Values estimated by a neural network for real and hypothetical materials (not calculations)

Crystal; Space group; Case; Method; Remark; Result
orthorhombic Ca2Si(011)/TiO2(100) [P42/mnm] heterojunction; -; -; ML-r²SCAN+rVV10 with HSE06 band edges; -; valence offset (film less substrate) 3.0 eV
HfGeSb6Se12; P3m1; -; ML-r²SCAN+rVV10; -; predicted band gap 0.7 eV
CaMgCuF6; P-31c; -; ML-r²SCAN+U; -; electron effective mass 43 m_e
Pd9Zr3K2Te7(10-10) slab; P-6; -; ML-DFT-r2SCAN; -; surface energy 0.4 J/m2
rutile IrO2(100)/tetragonal TiAl(101) interface; -; -; ML-r²SCAN+rVV10; this method failed a lab check; work of separation 6.0 J/m²
Mo6AgNi5; Cmmm; -; ML-DFT-r2SCAN; -; bulk modulus 241 GPa
AlCd2LiO4; I-42m; -; ML-DFT-r2SCAN; -; formation energy -2.0 eV/atom
GaAu3Ca2; Pmm2; Au interstitial migration, path: the easiest; ML-r²SCAN on a learned potential's paths; -; migration barrier 0.3 eV
silicon hafnium oxynitride glass (Hf/(Si+Hf) = 0.12, N/(N+O) = 0.19); -; -; ML-r²SCAN with HSE06's shift; "a learned potential made the glass; this method failed a lab check"; predicted Tauc gap 5.1 eV
Ca/4H-SiC(0001) contact; -; -; ML-r²SCAN with HSE06 band edges; this method failed a lab check; electron barrier 1.2 eV
RaNaTbH6; Pc; -; ML-DFT-r2SCAN; 4f levels left out; predicted band gap 2.9 eV
CoLaTeO6; P312; -; ML-r²SCAN+rVV10; -; shear modulus 63 GPa
BaSc2Te4; Pnma; Pr on Ba's site, in the growth that favours it most; ML-r²SCAN+rVV10 with HSE06 band edges; further charges may be stable; formation energy with Fermi level in mid gap -0.2 eV
Ba3As2; P-3m1; -; ML-r²SCAN and r²SCAN+rVV10; -; static dielectric constant 22
Mn2ScGa; P63/mmc; (10-13) surface; ML-DFT-PBEsol; -; work function 3.8 eV
VO(OH); Pmn21; (010) surface; ML-r²SCAN+U; -; ionization potential 3.8 eV
Au6Ni3Ga24Ca8; Cm; -; ML-DFT-r2SCAN; -; resistivity at 300 K 34 μΩ cm
Rb2EuNb6F18; R-3; -; ML-DFT-r2SCAN; -; predicted band gap 0.3 eV
Zr2Hf2N3; C2/m; neutral N vacancy defect (VN), N-rich; ML-DFT-r2SCAN; -; formation energy 4.0 eV
Ti3V–amorphous Al2O3 interface; -; -; ML-DFT-r2SCAN; "a learned potential made the glass; this method failed a lab check"; effective work function 3.7 eV
SbS(0001) slab; P-3m1; -; an ML model of the study of adsorption in HSE06 (starting from r²SCAN's structures); -; adsorption energy of CO by HSE06 0.0 eV
ScPd6Sb2; C2/m; (31-2) surface; ML-DFT-r2SCAN; -; surface energy 1.0 J/m2
Ga4Ti2Ba; I4/mmm; vacancy-mediated Ga self-diffusion, path: the easiest; ML-r²SCAN on a learned potential's paths; -; migration barrier 0.7 eV
Hf2Ni3Al; P63/mmc; -; ML-DFT-r2SCAN; -; bulk modulus 172 GPa
In0.4375Ga0.5625P/In0.4375Al0.125Ga0.4375P on GaAs(001); -; -; ML-HSE06 + spin-orbit coupling; this method failed a lab check; electron barrier from the first layer into the second 0.1 eV
In3PtSr(1 0 0) slab; I4mm; -; ML-RPBE; -; adsorption energy of CO by RPBE -0.9 eV
cubic ZnS(110) covered by WC-type MoP(10-11); -; -; ML-r²SCAN+rVV10 with HSE06 band edges; this method failed a lab check; electron barrier 1.4 eV
TiTe2/ZrNCl monolayer contact; -; -; ML-r²SCAN+rVV10; -; unrelaxed work of separation 0.2 J/m²
CaSrO2; I-42d; Pr replacing Ca (PrCa); an ML model of the study of a defect (r²SCAN, against HSE06's band edges); further charges may be stable; defect's formation energy in mid-gap, under the growth that favours it -1.2 eV
tetragonal Pb2ZrTiO6(100) [perovskite (110)]/perovskite YScO3(100) heterojunction; -; -; ML-r²SCAN+rVV10 with HSE06 band edges; -; valence offset (film less substrate) 0.8 eV
AgKF5; Immm; -; ML-DFT-r2SCAN; -; electron effective mass 0.5 m_e
Fm-3m NaI(100) on P42/mmc PtS(100); -; -; ML-r²SCAN+rVV10 with HSE06 band edges; -; valence offset (film less substrate) -1.8 eV